Machine-learning estimates, not calculations

{"compound": "cubic FeCo (110)/tetragonal CuInSe2 (110) stack", "method": "ML-predicted r2SCAN+rVV10", "remark": "this method failed a lab check: work of separation", "work of separation [J/m2]": 1.9}
{"compound": "orthorhombic Pd3S (001)/cubic PdCu3 (110) stack", "method": "ML-predicted r2SCAN+rVV10", "work of separation [J/m2]": 3.2}
{"compound": "cubic AlAs (100)/cubic ScF3 (100) stack", "method": "ML-predicted r2SCAN+rVV10", "work of separation [J/m2]": 1.3}
{"compound": "RuAl (110)/Na2O (110) (antifluorite type)", "method": "ML-predicted r2SCAN+rVV10", "remark": "this method failed a lab check: a work of adhesion's change between two substrates", "work of separation [J/m2]": 1.3}
{"compound": "Mg (0001)/SrSnO3 (001) (orthorhombic perovskite type)", "method": "ML-predicted r2SCAN+rVV10", "remark": "this method failed a lab check: a work of adhesion's change between two substrates", "work of separation [J/m2]": 2.7}
{"compound": "orthorhombic RuB2 (100)/hexagonal ScB2 (10-11) stack", "method": "ML-predicted r2SCAN+rVV10", "work of separation [J/m2]": 3.5}
{"compound": "Fm-3m Na2Se(111) on Fm-3m K2Se(111)", "method": "ML-predicted r2SCAN+rVV10", "work of separation [J/m2]": 0.3}
{"compound": "I4/m Nb4N5(001) on P63mc CdS(11-20)", "method": "ML-predicted r2SCAN+rVV10", "remark": "this method failed a lab check: work of separation", "work of separation [J/m2]": 1.1}
{"compound": "cubic Nb3Sn (110)/monoclinic ScNbO4 (010) stack", "method": "ML-predicted r2SCAN+rVV10", "remark": "this method failed a lab check: work of separation", "work of separation [J/m2]": 1.8}
{"compound": "cubic LaMg2 (100)/orthorhombic Ba3P4 (100) stack", "method": "ML-predicted r2SCAN+rVV10", "remark": "this method failed a lab check: work of separation", "work of separation [J/m2]": 1.5}
{"compound": "tetragonal ZnGeP2 (101)/tetragonal BaTiO3 (110) stack", "method": "ML-predicted r2SCAN+rVV10", "work of separation [J/m2]": 0.8}
{"compound": "R-3m CaCN2(01-12) on F-43m BeSe(110)", "method": "ML-predicted r2SCAN+rVV10", "work of separation [J/m2]": 1.4}
{"compound": "F-43m ZnTe(110) on Fddd SrN6(011)", "method": "ML-predicted r2SCAN+rVV10", "work of separation [J/m2]": 0.5}
{"compound": "R-3c LaAlO3(11-20) on Pnma CaTiO3(001)", "method": "ML-predicted r2SCAN+rVV10", "work of separation [J/m2]": 3.4}
{"compound": "cubic Nb3Pt (110)/cubic SrCl2 (110) stack", "method": "ML-predicted r2SCAN+rVV10", "remark": "this method failed a lab check: work of separation", "work of separation [J/m2]": 1.1}
{"compound": "tetragonal Nb5Se4 (100)/trigonal Ni2In3 (10-10) stack", "method": "ML-predicted r2SCAN+rVV10", "work of separation [J/m2]": 0.9}
{"compound": "Pm-3m NdCd(100) on I4/mcm Hf2Si(211)", "method": "ML-predicted r2SCAN+rVV10", "work of separation [J/m2]": 2.6}
{"compound": "hexagonal LaCu2 (0001)/orthorhombic Cd2GeAs4 (100) stack", "method": "ML-predicted r2SCAN+rVV10", "remark": "this method failed a lab check: work of separation", "work of separation [J/m2]": 1.8}
{"compound": "Fm-3m Cu(110) on Fd-3m LaPt2(110)", "method": "ML-predicted r2SCAN+rVV10", "work of separation [J/m2]": 3}
{"compound": "rhombohedral Pd20Te7 (01-12)/anti-ThCr2Si2-type Gd2BiO2 (001) stack", "method": "ML-predicted r2SCAN+rVV10", "work of separation [J/m2]": 2.8}
{"compound": "phase III KNO3 (11-20)/cubic Na2Se (111) stack", "method": "ML-predicted r2SCAN+rVV10", "work of separation [J/m2]": 0.3}
{"compound": "cubic LaMg (100)/tetragonal ZnSnP2 (100) stack", "method": "ML-predicted r2SCAN+rVV10", "remark": "this method failed a lab check: work of separation", "work of separation [J/m2]": 3}
{"compound": "Fddd TiGe2(010) on F-43m GaSb(111)A", "method": "ML-predicted r2SCAN+rVV10", "remark": "this method failed a lab check: work of separation", "work of separation [J/m2]": 1.3}
{"compound": "Os (0001)/MoC (10−10) (tungsten carbide type)", "method": "ML-predicted r2SCAN+rVV10", "remark": "this method has passed no lab check, and failed one on pairs that react", "work of separation [J/m2]": 5.4}
{"compound": "Cmc21 Y3GaO6(110) on I4/mmm Bi2O2Te(112)", "method": "ML-predicted r2SCAN+rVV10", "work of separation [J/m2]": 1.1}
{"compound": "cubic LaPt2 (111)/cubic PbTiO3 (110) stack", "method": "ML-predicted r2SCAN+rVV10", "remark": "this method failed a lab check: work of separation", "work of separation [J/m2]": 2.2}
{"compound": "Ag (001)/SnO2-terminated BaSnO3 (001) (cubic perovskite type)", "method": "ML-predicted r2SCAN+rVV10", "remark": "this method failed a lab check: a work of adhesion's change between two substrates", "work of separation [J/m2]": 1.3}
{"compound": "K (110)/Al2O3 (100) (β-gallia structure)", "method": "ML-predicted r2SCAN+rVV10", "remark": "this method failed a lab check: a work of adhesion's change between two substrates", "work of separation [J/m2]": 0.4}
{"compound": "tetragonal FePt (101)/rhombohedral Ba2NF (10-14) stack", "method": "ML-predicted r2SCAN+rVV10", "remark": "this method failed a lab check: work of separation", "work of separation [J/m2]": 1}
{"compound": "orthorhombic RuB2 (001)/rhombohedral NaBiO3 (0001) stack", "method": "ML-predicted r2SCAN+rVV10", "remark": "this method failed a lab check: work of separation", "work of separation [J/m2]": 2.6}
{"compound": "cubic AuZn (111)/cubic CdF2 (111) stack", "method": "ML-predicted r2SCAN+rVV10", "remark": "this method failed a lab check: work of separation", "work of separation [J/m2]": 0.8}
{"compound": "hexagonal Pd2Si (11-21)/tetragonal FePt (101) stack", "method": "ML-predicted r2SCAN+rVV10", "work of separation [J/m2]": 3.4}